ML estimates for real and hypothetical materials (not calculations)

formula & space group & functional & remark & result \\
\hline
Sr$_2$In$_2$Ga$_2$Fe$_4$Pb & I4/mmm & ML-r2SCAN & - & width of hyperbolic range 0.000 eV \\
La$_2$Ag$_{12}$Al$_5$ & R$\bar{3}$m & ML-r2SCAN & - & permittivity at 633 nm (ε2) 14.4 \\
Sr$_2$PtGaN & Pm$\bar{3}$m & ML-r²SCAN+rVV10 & - & predicted band gap with spin-orbit coupling 0.00 eV \\
AuBi4O7 & P-6m2 & ML-r²SCAN+rVV10 & - & density 10.0 g/cm³ \\
Ba3(BO3)(PO4) & P63mc & ML-r2SCAN & - & electron polaron binding 173 meV \\
La6Ir5Cu & Immm & ML-r2SCAN & - & plasmonic quality −ε1/ε2 at 633 nm 0.08 \\
Y$_3$CuSiSe$_7$ & P6$_3$ & ML-r2SCAN & - & vibrational free energy (200 K) 3.3 meV/atom \\
Cs3RbPtTe & Pmn21 & ML-r²SCAN + spin-orbit coupling & - & conduction spin splitting 0.2 meV \\
SnO$_2$-HfO$_2$-ZnO glass (25 mol% HfO$_2$ and 5 mol% ZnO, balance SnO$_2$) & - & ML-r²SCAN with HSE06's shift & a learned potential made the glass; this method failed a lab check & refractive index at 633 nm 2.059 \\
Y$_3$Pd$_2$Au$_3$ & Cmcm & ML-r2SCAN & - & lowest plasmon 11.5 eV \\
ZnSiSnBr$_2$ & Pmc2$_1$ & ML-r²SCAN shifted to the HSE06 gap + spin-orbit coupling & - & birefringence at 589 nm 0.61 \\
CoCuSb6 & C2/m & ML-r2SCAN & - & formation energy with spin-orbit coupling 0.01 eV/atom \\
Ga$_6$GeBe & P4/mmm & ML-r2SCAN & - & vibrational free energy (100 K) 21.3 meV/atom \\
iron(III) telluride (Fe$_2$Te$_3$) & R$\bar{3}$ & ML-r2SCAN & - & permittivity at 633 nm (ε1) 2.3 \\
Li$_3$MnAl$_3$O$_7$ & R$\bar{3}$m & ML-r²SCAN+U & - & vibrational free energy (200 K) 75.6 meV/atom \\
Ca$_7$Mn & I4/mmm & ML-r2SCAN & - & mean sound speed 2.71 km/s \\
AlSi29C29N & Cm & ML-r²SCAN shifted to the HSE06 gap & - & onset of direct absorption at 10 per μm 5.00 eV \\
Y$_9$Mo$_3$O$_2$ & P4$_2$/mnm & ML-r2SCAN & - & hydrostatic bulk modulus 80 GPa \\
MgBe7S8 & F-43m & ML-r2SCAN & - & highest polar longitudinal frequency 650 cm-1 \\
Ho$_5$Si$_3$C & P6$_3$/mcm & ML-r2SCAN & - & mean interband ε2 from 800 to 2500 nm 22.1 \\
HgMgAg & Cmcm & ML-r2SCAN & - & absorption of a small sphere in water (700 to 1350 nm) 3.44 μm²/μm³ \\
ZrCrO$_3$ & Pnma & ML-r²SCAN+U & - & elastic constant (C66) 94.7 GPa \\
La8RhAl2 & Immm & ML-r2SCAN & - & interband ε2 (1 eV) 47.0 \\
Ca$_{28}$MnPt$_7$Se$_8$ & P4/mmm & ML-r2SCAN & - & interband ε2 (1.5 eV) 11.4 \\